| Crystal | Symmetry | Case | Theory | Remark | Result |
|---|---|---|---|---|---|
| K2ReO2F4 | Cmc21 | - | ML-r²SCAN | - | ΔE to next VB (same spin) 0.402 eV |
| AlTa2Cd | P4mm | - | ML-r²SCAN | - | formation enthalpy with spin-orbit coupling -0.05 eV/atom |
| ordered Rb0.5Na0.5YO2 | Cmcm | - | ML-r²SCAN | - | gap to the next-higher conduction band 0.17 eV |
| C12H16NiO2As8 | P-1 | - | ML-r²SCAN+rVV10 shifted to the HSE06 gap | - | long-wavelength limit of the optical refractive index n∞ 2.27 |
| Ca2PtZn4Ga3 | P-4m2 | - | ML-r²SCAN | - | interband part of Im ε(ω) at a photon energy of 0.5 eV 80 |
| Ti2Ni4Te | Cmmm | - | ML-r²SCAN | - | largest local moment 0.287 Bohr magnetons |
| LaAu2Sn2 | P4/nmm | - | ML-r²SCAN | - | interband part of Im ε(ω) at a photon energy of 1 eV 24.2 |
| ordered Ta2Al0.5In0.5V2 | R3m | - | ML-r²SCAN | - | first (lowest) plasmon energy 19.6 eV |
| Ni2Ge/Si(110) Schottky contact, with segregated W | - | - | ML-r²SCAN with HSE06 band edges | this method failed a lab check | hole injection barrier 0.61 eV |
| In3GaN4 | Cm | Mn on In's site | ML-r²SCAN with HSE06 band edges | further charges may be stable | E_CBM - E(+1/0) 0.59 eV |
| SrS2F10 | C2/c | - | ML-HSE06 | - | refractive index (RI) 1.472 |
| Cs2Pr2Ga2O7 | P-3m1 | - | ML-r²SCAN + spin-orbit coupling | - | valence-band spin-splitting energy 0.00 meV |
| ScTi2VO6 | P1 | - | ML-r²SCAN+U shifted to the HSE06 gap | - | estimated absorption onset energy minus bandgap 0.097 eV |
| RaMg2Si5O13 | Pnma | - | ML-r²SCANh | - | estimated band-gap energy (incl. SOC) 6.34 eV |
| Fe2Co3Cu15S20 | P-43m | - | ML-r²SCAN | - | logarithmic derivative of the magnetic moment with respect to volume 0.81 |
| AgCdInO3 | Cm | at 300 K | ML-r²SCAN+rVV10 | - | lattice thermal conductivity at a grain size of 100 nm 2.41 W/(m K) |
| Ca2Pd5AlB2 | Pm-3m | - | ML-r²SCAN | - | absorption cross section per unit volume of a small sphere in water from 400 to 700 nm 25.9 μm²/μm³ |
| Ra2BeAs2 | Ibam | - | ML-r²SCAN+rVV10 | - | specific heat at constant volume at 298 K 0.198 J g⁻¹ K⁻¹ |
| ordered Mg2.5Zn2.5Rh | C2/m | - | ML-r²SCAN | - | absorption cross section per unit volume of a small sphere in water from 400 to 700 nm 16.0 μm²/μm³ |
| Ca2Cu3O5 | Cc | temperature: 300 K | ML-r²SCAN | - | κL 3.8 W/(m K) |
| Gd5LuBe4Si4Rh2 | Cmmm | - | ML-r²SCAN | - | T_Debye 362 K |
| CsCdBiBr6 | P312 | - | ML-r²SCAN+rVV10 | - | in-plane (ab) electron effective mass 1.17 m0 |
| YZnGaSe3 | Cmcm | - | ML-r²SCAN + spin-orbit coupling | - | spin-splitting coefficient α for conduction electrons 0.0000 eV Å |
| NaFe(CO3)2 | R-3 | - | ML-r²SCAN+U shifted to the HSE06 gap | - | long-wavelength birefringence 0.271 |